## monoclinic TaF5(11-2) [C2/m], from the bulk band edges
ML-hybrid DFT (HSE06) results
ionization potential: 12.0 eV

## rhombohedral BaLaInTiO6(0001) [R3], from the bulk band edges
ML-DFT (r2SCAN) results
ionization potential: 4.7 eV

## rhombohedral Zn3As2(0001) [R-3], from the bulk band edges
ML-DFT (r2SCAN) results
ionization potential: 4.5 eV

## orthorhombic Ba3AlSb3(201) [Cmce], from the bulk band edges
ML-hybrid DFT (HSE06) results
ionization potential: 3.4 eV